Machine-learning estimates, not calculations

formula & functional & remark & work of separation [J/m^2] \\
\hline
cubic Pt(111) on top of cubic V(110) & ML-predicted r²SCAN+rVV10 & - & 6.7 \\
hexagonal Cd(0001) on top of monoclinic GdNbO$_{4}$(110) & ML-predicted r²SCAN+rVV10 & this method failed a lab check: work of separation & 0.4 \\